crystal, symmetry, theory, result
CuPt4Ga, P21/m, ML-r²SCAN, imaginary part of the interband dielectric function at 5 eV 6.08
Cu3Pt2Ag3, Immm, ML-r²SCAN, imaginary part of the interband dielectric function at 2 eV 14.7
NiZr(BO3)2, R-3, ML-r²SCAN, highest long-wavelength LO phonon frequency ω_LO 1394 cm-1
Sr2Sc2O5, Ima2, ML-r²SCAN+rVV10, Young's modulus 149 GPa
Ni15Rh, P4/mmm, ML-r²SCAN, root-mean-square Fermi velocity 3.61 ×10⁵ m/s
NaKSe, P4/nmm, ML-r²SCAN+rVV10 shifted to the HSE06 gap, Δn at 589 nm 0.0125
SrPdTeO6, P-31c, ML-r²SCAN, real part of the refractive index 2.11
Nb8ZnCu2O22, C2, ML-r²SCAN, highest lattice vibrational frequency 908 cm-1
Ti3Ir2PdAl3, P-62m, ML-r²SCAN, largest principal value of ω_p 2.30 eV
La2Pd4GeAs3, P-4m2, ML-r²SCAN, R at λ = 650 nm 46.0 %
SrF3, P2, ML-r²SCAN shifted to the HSE06 gap, n(0) 1.70
Sr2BiFeTe6, P-62m, ML-r²SCAN, Curie–Weiss θ -700 K
Be3YTiO6, R-3c, ML-r²SCANh, density 4.01 g/cc
SrSc2O4, C2/c, ML-r²SCAN shifted to the HSE06 gap, Abbe coefficient 42.1
Cu12Au3Ga, P4/mmm, ML-r²SCAN, imaginary part of the interband dielectric function at 1.25 eV 7.8
Rb4Cu2BiAs, Amm2, ML-r²SCAN and r²SCAN+rVV10, lattice contribution to the static dielectric constant 3.79
ordered RbMg0.5Cd0.5Cl3, R-3m, ML-r²SCAN+rVV10, predicted SOC-corrected band gap 4.26 eV
SrMgIr2Ga2, P-3m1, ML-r²SCAN, density 8.99 g/cc
Ag2GaTlO4, P-3m1, ML-r²SCAN, electron-polaron mass m_pol 0.334 mₑ
Ba2In2Au3, C2/m, ML-r²SCAN, transverse sound velocity 1.30 km/s
Zn2CoTeO6, R3, ML-r²SCAN+U, largest site-resolved magnetic moment 2.60 Bohr magnetons
MgZrPt6, P4/mmm, ML-r²SCAN, imaginary part of the interband dielectric function at 0.75 eV 28.9
Sr2MgNpO6, P21/c, ML-r²SCAN, real part of the refractive index 2.02
Mg2Si3PtSn4, P-4m2, ML-r²SCAN, perceptual lightness L* 80.9